{"compound": "CaZr", "space_group": "P3̄m1, trigonal", "method": "ML-r2SCAN", "400–700 nm absorption cross section per volume of a sphere in water in the small-particle limit [μm²/μm³]": 23.4}
{"compound": "Ca3Zn2Ga6Cu14", "space_group": "Cmme", "method": "ML-r2SCAN", "400–700 nm absorption cross section per volume of a sphere in water in the small-particle limit [μm²/μm³]": 21.5}
{"compound": "Sr4Ga2Si5", "space_group": "P2/m", "method": "ML-r2SCAN", "400–700 nm absorption cross section per volume of a sphere in water in the small-particle limit [μm²/μm³]": 14.3}
{"compound": "Hf₂Pt₂Co₂InGa", "space_group": "P4̄m2, tetragonal", "method": "ML-r2SCAN", "400–700 nm absorption cross section per volume of a sphere in water in the small-particle limit [μm²/μm³]": 10.1}
{"compound": "Tb₆Mg₉Sc₃Sn₃Rh", "space_group": "P4/mmm, tetragonal", "method": "ML-r2SCAN", "400–700 nm absorption cross section per volume of a sphere in water in the small-particle limit [μm²/μm³]": 18.1}
{"compound": "Cu₂Zn₅Pt₄", "space_group": "P2/m, monoclinic", "method": "ML-r2SCAN", "400–700 nm absorption cross section per volume of a sphere in water in the small-particle limit [μm²/μm³]": 19.9}
{"compound": "Co₃AgZn₄", "space_group": "I4/mmm, tetragonal", "method": "ML-r2SCAN", "400–700 nm absorption cross section per volume of a sphere in water in the small-particle limit [μm²/μm³]": 18.2}
{"compound": "Sc₃RhGe₂", "space_group": "P3̄m1, trigonal", "method": "ML-r2SCAN", "400–700 nm absorption cross section per volume of a sphere in water in the small-particle limit [μm²/μm³]": 14.2}
{"compound": "La4Rh2Zn", "space_group": "R-3m", "method": "ML-r2SCAN", "400–700 nm absorption cross section per volume of a sphere in water in the small-particle limit [μm²/μm³]": 16.6}
{"compound": "CuPt₂Se₄", "space_group": "Cm, monoclinic", "method": "ML-r2SCAN", "400–700 nm absorption cross section per volume of a sphere in water in the small-particle limit [μm²/μm³]": 14.1}
{"compound": "BaSi₂Al", "space_group": "P6₃/mmc, hexagonal", "method": "ML-r2SCAN", "400–700 nm absorption cross section per volume of a sphere in water in the small-particle limit [μm²/μm³]": 11.2}
{"compound": "Rh₅ZnB₂", "space_group": "Immm, orthorhombic", "method": "ML-r2SCAN", "400–700 nm absorption cross section per volume of a sphere in water in the small-particle limit [μm²/μm³]": 15.9}